Within ML-r2SCAN with HSE06 band edges, a Si substitutional on Ge in Bi2Ge2Se5 (#164) (in the growth that favours it most) (remark: further charges may be stable) is found to have a defect formation energy with EF halfway between the VBM and CBM of 0.3 eV.
Within an ML model of the study of a defect (r2SCAN, against HSE06's band edges), a N substitutional on S in ordered AgGaSe0.5S1.5 (#5) (remark: further charges may be stable) is found to have an energy of formation of the defect with the Fermi energy at the gap centre, in the growth limit that favours it of 2.4 eV.
Within ML-r2SCAN+rVV10 with HSE06 band edges, a Nd substitutional on Ag in Ag5RbTe3 (#136) (in the growth that favours it most) (remark: further charges may be stable) is found to have a defect formation energy with EF halfway between the VBM and CBM of 1.7 eV.
A Cl substitutional on O in podlesnoite (BaC2Ca2F2O6) (in the growth that favours it most) was studied in ML-r2SCAN with HSE06 band edges (remark: further charges may be stable), where its defect formation energy with EF halfway between the VBM and CBM equals 3.1 eV.
Within ML-r2SCAN+rVV10 with HSE06 band edges, a Mn substitutional on Ga in CdGaSbSe (#160) (in the growth that favours it most) (remark: further charges may be stable) is found to have a defect formation energy with EF halfway between the VBM and CBM of 0.7 eV.
Within ML-r2SCAN+rVV10 with HSE06 band edges, a Sb substitutional on Sn in CdP2Sn (#122) (in the growth that favours it most) (remark: further charges may be stable) is found to have a defect formation energy with EF halfway between the VBM and CBM of 0.8 eV.
A Si-on-S antisite in S8Sc4Si (#216) (in the growth that favours it most) was studied in ML-r2SCAN+rVV10 with HSE06 band edges (remark: further charges may be stable), where its defect formation energy with EF halfway between the VBM and CBM equals 1.7 eV.
Within ML-r2SCAN+rVV10 with HSE06 band edges, a Mg-site vacancy in Mg2ScSe8Y3 (#2) (in the growth that favours it most) (remark: further charges may be stable) is found to have a defect formation energy with EF halfway between the VBM and CBM of 1.2 eV.